ML estimates (not first-principles results).

At the ML-r2SCAN+rVV10 level, BrFSn (space group Pnma, no. 62) (remark: without LO-TO splitting) shows a highest zone-center phonon of 350 cm⁻¹.
According to ML-hybrid DFT (HSE06), a Co_Mg center in BaMgO2 (space group Cmcm, no. 63) (remark: further charges may be stable) has a transition level above valence band (+1/0) of 1.84 eV.
According to ML-HSE06 + spin-orbit coupling, the InxAl1−xSb (x = 0.25)/InxAl1−xSb (x = 0.4375) heterojunction, coherently strained to (001)-oriented Al0.0625Ga0.9375Sb (remark: this method failed a lab check) has an electron barrier from the first layer into the second of -0.04 eV.
At the ML-r2SCAN+rVV10 level, the monolayer GaTe/VTe2 interface shows a unrelaxed work of separation of 0.24 J/m².
According to an ML model of a dielectric-dependent hybrid + spin-orbit coupling, the KxNa1−xTaO3 (x = 0.5)/PbZrO3 heterojunction, coherently strained to (001)-oriented NaTaO3 (remark: this method failed a lab check) has a hole barrier from the first layer into the second of -1.20 eV.
According to ML-HSE06 + spin-orbit coupling, In0.875Ga0.125As/GaAs0.1875Sb0.8125 on InP(001) (remark: this method failed a lab check) has a hole barrier from the first layer into the second of -0.57 eV.
At the ML model of a dielectric-dependent hybrid + spin-orbit coupling level, the SrHfO3/BaxPb1−xTiO3 (x = 0.5) heterojunction, coherently strained to (001)-oriented SrTiO3 (remark: this method failed a lab check) shows a hole barrier from the first layer into the second of -1.42 eV.
According to ML-TASK, PtS4Sn2 (space group Pnma, no. 62) has an estimated band gap of 0.49 eV.
According to ML-r2SCANh, BaGa2SiSe6 (space group P1) has an electronic permittivity of 5.86.
At the ML-r2SCAN+rVV10 level, GeO18P6Sn2 (space group P-42_1m, no. 113) (calculated at 300 K) shows an isotopically pure lattice thermal conductivity of 0.90 W/(m K).
According to ML-DFT (r2SCAN), K4O12P3Sb (space group P-1, no. 2) has a formation energy of -2.33 eV per atom.
According to ML-r2SCAN+rVV10 with HSE06 band edges, the monolayer ZrNCl/VN(100) interface (remark: this method failed a lab check) has an electron barrier of 0.09 eV.
At the ML-DFT (r2SCAN) level, a pair of Al_B and B_Al antisite defects in AlB3O6 (space group P-1, no. 2) (charge: 0) shows an energy to exchange two nearby atoms of 1.72 eV.
At the ML-DFT (r2SCAN) level, the (112) surface of NiRh2Pt (space group I-4m2) shows an adsorption energy of O by r2SCAN of 0.28 eV.
According to ML-r2SCAN+D3, amorphous Ga21Se45Te34 (remark: a learned potential made the glass) has a formation energy of -0.23 eV/atom.
At the ML-DFT (r2SCAN) level, amorphous Si2Se87Ti11 (remark: a learned potential made the glass) shows a static dielectric constant of 9.8.
At the ML-hybrid DFT (HSE06) level, amorphous As25Ga10Sb17Se48 (remark: a learned potential made the glass) shows an estimated gap without tail states of 1.90 eV.
According to ML-DFT (r2SCAN), amorphous Si7W36Zr57 (remark: a learned potential made the glass) has a formation energy of 0.10 eV/atom.
At the ML-r2SCAN+U level, F7FeZr (space group Fddd, no. 70) (calculated at 300 K) shows an isotopically pure lattice thermal conductivity of 2.53 W/(m K).
At the ML-r2SCAN+rVV10 with HSE06 band edges level, Al(111) (Fm-3m) on a BaSnO3(110) (Pm-3m) substrate (remark: this method failed a lab check) shows an electron barrier of -0.59 eV.
According to ML-DFT (r2SCAN), Pd5B2 on GaN(0001) has an interface energy of 1.34 J/m².
According to ML-DFT (r2SCAN), AuMg2Ru5 (space group Pbam, no. 55) has an estimated band gap of 0.00 eV.
At the ML-r2SCAN+rVV10 level, MgCd8P2Se6 (space group Imm2) shows a formation energy of -0.64 eV per atom.
At the ML-r2SCAN+rVV10 with HSE06 band edges level, ScPd3(111) (Pm-3m) on a TbNiSb(110) (F-43m) substrate (remark: this method failed a lab check; 4f levels left out) shows an electron barrier of 0.20 eV.
According to an ML model of a dielectric-dependent hybrid + spin-orbit coupling, KTa0.25Sb0.75O3/NaTaO3 on Ba0.5Pb0.5Sn0.5Ti0.5O3(001) (remark: this method failed a lab check) has a hole barrier from the first layer into the second of -0.28 eV.
According to ML-DFT (r2SCAN), Bi3Cd6FePt15Ti (space group C2, no. 5) has an estimated band gap of 0.00 eV.
At the ML-HSE06 on a learned potential's paths level, Zr vacancy migration in RuSeZr (space group F-43m, no. 216) (ion charge: 1, path: the easiest) shows a migration barrier of 2.04 eV.
At the ML-r2SCAN+rVV10 with HSE06 band edges level, Ti2AlN(0001) (P6_3/mmc) on a CaPdF6(01-12) (R-3) substrate (remark: this method failed a lab check) shows an electron barrier of 1.18 eV.
At the ML-DFT (r2SCAN) level, AlAuY (space group P-62m, no. 189) shows a phonon-limited resistivity at 300 K of 34.6 μΩ cm.
At the ML model of a dielectric-dependent hybrid + spin-orbit coupling level, the BaSnO3/KTaO3 heterojunction, coherently strained to (001)-oriented Ba0.5Sr0.5TiO3 (remark: this method failed a lab check) shows a hole barrier from the first layer into the second of -0.30 eV.
At the ML-r2SCAN with HSE06's shift level, amorphous Se41Ge21P20Zr18 oxide (remark: a learned potential made the glass; this method failed a lab check) shows an estimated Tauc gap of 4.79 eV.
According to ML-DFT (r2SCAN), the (131) facet of AgHf2K3S6 (space group C2/m, no. 12) has a surface energy of 0.38 J/m².